Surrogate-model predictions

According to ML-predicted HSE06, the F_O-Mn_Al complex in θ-Al2O3 (remark: shallow levels aren't counted) has a thermodynamic 0/-2 level above the valence band of 6.35 eV.

According to ML-estimated HSE06, Br in place of one O atom paired with an Y_Hf substitution in polar orthorhombic HfO2 has a binding energy (positive if they attract) (between neutral defects) of 5.19 eV.